These calculated values have been blurred a little, so none is exact

[approximate HSE06 hybrid DFT] monoclinic ZrO2 [P21/c], C on O's site next to interstitial F (remark: C_O–F_i(0) can rearrange into a lower defect; the host may rearrange around C_O–F_i(0); C_O–F_i(-1) can rearrange into a lower defect; the host may rearrange around C_O–F_i(-1); C_O–F_i can rearrange into a lower defect): (0/−) charge transition level above the VBM = 3.18 eV
[approximate HSE06 hybrid DFT] HfO4Zr [Pc], Sr_{Hf}-C_{O} associate, ordered alloy structure (remark: the host may rearrange around C_O–Sr_Hf(+2)): (2+/0) charge transition level above the VBM = 3.05 eV
[approximate HSE06 hybrid DFT] monoclinic HfO2 [P2_1/c], Si_{Hf}-Ca_{Hf} associate (remark: some electrons of Ca_Hf–Si_Hf(-3) may be the host's own): (2−/3−) charge transition level above the VBM = 5.89 eV
[approximate HSE06 hybrid DFT] wurtzite ZnO [P63mc], Ag on Zn's site next to S on O's site (remark: Ag_Zn–S_O(+5) can rearrange into a lower defect; Ag_Zn–S_O(+5) has rearranged away from the named sites; the host may rearrange around Ag_Zn–S_O(+5); Ag_Zn–S_O(+5) may not be converged): (5+/3+) charge transition level above the VBM = 1.36 eV
[approximate HSE06 hybrid DFT] tetragonal OSn, Ga_{Sn}-Ga_{Sn} associate: (0/2−) charge transition level above the VBM = 0.47 eV
[approximate HSE06 hybrid DFT] diamond-cubic Ge [Fd-3m], C_{Ge}-Bi_{Ge} associate: (+/0) charge transition level above the VBM = 0.11 eV
[approximate HSE06 hybrid DFT] cubic O3Y2 [Ia-3], Ge_{Y}-F_{O} associate: (2+/0) charge transition level above the VBM = 3.06 eV
[approximate HSE06 hybrid DFT] hexagonal GaN, Zn_{Ga}-Li_{Ga} associate: (−/2−) charge transition level above the VBM = 1.12 eV
[approximate HSE06 hybrid DFT] 2H-MoS2, v_{Mo}-P_{S} associate (remark: P_S–v_Mo(-1) can rearrange into a lower defect; P_S–v_Mo can rearrange into a lower defect): (−/2−) charge transition level above the VBM = 0.91 eV
[approximate HSE06 hybrid DFT] cubic SeZn, N_{Se}-Li_{Zn} associate: (−/2−) charge transition level above the VBM = 0.87 eV
[approximate HSE06 hybrid DFT] sapphire (Al2O3), Ti_{Al}-La_{Al} associate: (0/−) charge transition level above the VBM = 6.41 eV
[approximate HSE06 hybrid DFT] rhombohedral perovskite AlLaO3, v_{Al}-Sr_{La} associate (remark: the host may rearrange around Sr_La–v_Al(+1); a lower state of Sr_La–v_Al(+1) may be missing; the host may rearrange around Sr_La–v_Al(0)): (+/0) charge transition level above the VBM = 0.52 eV
[approximate HSE06 hybrid DFT] α-quartz O2Si, H_{i}-N_{O} associate: (+/0) charge transition level above the VBM = 1.44 eV
[approximate HSE06 hybrid DFT] zircon-type O4SiZr, v_{Si}-P_{Si} associate (remark: the host may rearrange around P_Si–v_Si(+2); P_Si–v_Si(+1) can rearrange into a lower defect; the host may rearrange around P_Si–v_Si(+1); P_Si–v_Si can rearrange into a lower defect; a lower state of P_Si–v_Si(+2) may be missing): (2+/+) charge transition level above the VBM = 1.76 eV
[approximate HSE06 hybrid DFT] 4H-SiC [P63mc], C on Si's site next to interstitial N (remark: the host may rearrange around C_Si–N_i(+3); C_Si–N_i(+2) can rearrange into a lower defect; the host may rearrange around C_Si–N_i(+2); C_Si–N_i can rearrange into a lower defect): (3+/2+) charge transition level above the VBM = 0.05 eV
[approximate HSE06 hybrid DFT] ZB InP, P_{In}-Be_{In} associate: (0/−) charge transition level above the VBM = 0.99 eV